Approximate values: calculated results with some random noise added.

The approximate HSE06 prediction for the pairing energy (positive means attraction) for neutral pair from neutral constituents of a complex of Al-site Li and Al-site B in wurtzite aluminum nitride is about 0.2 eV.
The table lists the approximate HSE06 pairing energy (positive means attraction) for neutral pair from neutral constituents for O on S's site next to a vacancy of Mo in 2H-MoS2 (P63/mmc) as 0.9 eV.
Next is the interface of Si0.75Ge0.25 grown on (001) silicon (remark: the alloy is an ordered stand-in), where approximate r2SCAN puts the valence band offset (Si0.75Ge0.25 relative to Si) at 0.18 eV.
Going by approximate r2SCAN, the ΔE_seg (In0.5Al0.5As bulk → interface) for Mg replacing Al, Ga or In at the interface of In0.5Al0.5As grown on (001) In0.5Ga0.5As (1.44×10¹⁴ per cm²) should be about -0.07 eV.
System: a complex of substitutional Te and substitutional Sb in diamond cubic silicon; functional: approximate HSE06; (2+/3+) level's depth below the conduction band minimum: 0.38 eV.
In the approximate HSE06 description of interstitial Mn diffusion in polar orthorhombic hafnium oxide (q = 0, unpaired electrons: 1) (remark: If the spin changes on the way, to 3 unpaired electrons, the barrier in r2SCAN could be as low as 1.61 eV; If the spin changes on the way, to 3 unpaired electrons, the barrier in HSE06 could be as low as 1.47 eV), the migration barrier along [0 0 1] is about 2.15 eV.
In approximate PBE0, the (2-/1-) level relative to the valence band maximum associated with a complex of an O interstitial and O-site F in cubic yttrium oxide (remark: F_O–O_i(-1) has rearranged away from the named sites; F_O–O_i(-2) has rearranged away from the named sites; at or just beyond a band edge in HSE06) is about 5.9 eV.
Modelling a complex of Al-site Ti and O-site F in α-alumina (R-3c, rhombohedral) with approximate HSE06, one finds that the metastable (1-/0) level's depth below the conduction band minimum is -0.20 eV.
Applied to a complex of Al-site Zn and O-site C in alpha-alumina (R-3c, rhombohedral) (remark: C_O–Zn_Al(+5) may not be converged; C_O–Zn_Al(+3) has rearranged away from the named sites; the host may rearrange around C_O–Zn_Al(+5)), approximate PBE0 gives the (3+/5+) level relative to the valence band maximum as 1.78 eV.
Within the approximate r2SCAN approximation, the lowest energy found at a separation of 3.3 Å relative to the nearest-neighbor pair (charge state -1) for a complex of Ga-site Zn and O-site S in β-gallium oxide takes the value about 0.45 eV.
Approximate r2SCAN ΔE_seg (GaAs bulk → interface) for the In0.25Ga0.75As/GaAs(001) heterojunction with an interfacial Se_As defect (1.56×10¹⁴ per cm²): about -0.09 eV.
We consider WSTe on WSe2 (remark: this method failed a lab check: barrier for holes), for which the approximate r²SCAN+rVV10 with HSE06 band edges valence band offset (WSe2 relative to WSTe) is -0.2 eV.
Approximate r2SCAN | interstitial Ge diffusion in wurtzite gallium nitride (q = +2) | upper-bound migration barrier for 3D percolation | 1.24 eV
The approximate r²SCAN (Ansatz, on VASP's structure, k points: 4) value of the segregation energy ΔE_seg vs. bulk for B for Si in plane 4 (site 1, with 4 Si as neighbours) at a contact of amorphous Ti0.50Si0.50 on Si, sample 5 is -1.1 eV.
Here the 3D migration barrier for interstitial H diffusion in ordered zinc-blende SiGe (q = +1) is given by approximate r2SCAN as 0.50 eV.
Modelling LaGa0.25Sc0.75O3/BiScO3 on LaGa0.25Sc0.75O3(001) (remark: this method failed a lab check: barrier for electrons) with approximate dielectric-dependent hybrid+SOC, one finds that the conduction band offset (BiScO3 relative to LaGa0.25Sc0.75O3) is -2.01 eV.
We report the approximate r2SCAN upper-bound migration barrier for 3D percolation for Fe migration by the interstitial mechanism in ZrO2 (P21/c, monoclinic, charge 0, unpaired electrons: 2) as 2.48 eV.
The approximate r²SCAN (Ansatz, unrelaxed, k points: 4, spin orbit: False) result for the n-SBH change of Sb for Si in plane 1 (site 1, with 3 Ti and 3 Si as neighbours) at a contact of amorphous Ti0.50Si0.50 on Si, sample 11 is 0.02 eV.
